Estimates, from a fitted model

For each compound: ML-estimated band gap energy [electron-volts]; ML-estimated temperature of fusion [K]; ML-estimated highest phonon frequency [cm⁻¹]; ML-estimated mean atomic volume [Å³ per atom]; ML-estimated Debye temperature θ_D [K]
AgV₂O₆: 1.65 1041 917 12.0 360
Bi₁.₆₇Sb₀.₃₃Te₃: 0.15 856 143 33 160
ZrH₂N₂O₆: 4.12 646 2432 11.3 310
BaSr₂Sb₀.₇₅As₁.₂₅: 1.45 1558 156 37 200
CsZr₀.₂₂W₁.₇₈O₆: 3.43 1329 1013 15.9 280
Mg(BS₂)₂: 3.74 1113 831 17.2 440
Sc(NaSe)₃: 2.20 1195 270 25 250
Ba₁.₀₅₈₄Cd₀.₇₀₅₆H₂.₅₂₉I: 3.38 823 1287 23 180